A fitted model's guesses for real and hypothetical materials (not calculations).

When amorphous SiO2/HfO2 with an oxide layer of 50% Sr and 50% Mg is calculated with ML-r2SCAN (remark: a learned potential made the glass; this method failed a lab check; the HfO2 is largely crystalline), the threshold shift is -0.830 V.
We ran ML-r2SCAN+rVV10 on Sr2TaMoO6 in C2/m and found that its estimated band gap is 0.79 eV.
We ran ML-r2SCAN on the (0 1 1) surface plane of AgAsS in #62 and found that its work function is 5.24 eV.
When a neutral Ru vacancy in RuPS in P21/c (Ru-rich) is calculated with ML-r2SCAN, the defect formation energy is 4.13 eV.
We ran ML-r2SCAN on the (1 1 0) surface plane of La6Gd18Fe3BN4 in #122 and found that its work function is 2.86 eV.
We ran ML-r2SCAN on Ti3Rh5 on H-terminated diamond(111) and found that its interface energy is 1.16 J/m².
When the (110) surface of Sb3O4Br in P2/c (from the bulk band edges) is calculated with ML-r2SCAN, the ionization energy is 6.09 eV.
When the (1 0 0) surface plane of V6MoMn in #123 is calculated with ML-r2SCAN, the work function is 4.54 eV.
We ran ML-r2SCAN+U on Ta3N5F3 in #9 and found that its mean electron mass is 2.42 m_e.
When a-Ge19S33Sb18Se30 is calculated with ML-r2SCAN+rVV10 (remark: a learned potential made the glass), the formation energy is -0.22 eV/atom.
We ran ML-r2SCAN+rVV10 with HSE06 band edges on GdGaO3 (100)/Ba3V2O8 (01-12) (remark: 4f levels left out) and found that its valence offset (film less substrate) is 0.14 eV.
When PtPb4 on Ge(110) is calculated with ML-r2SCAN with HSE06 band edges (remark: this method failed a lab check), the electron barrier is 0.67 eV.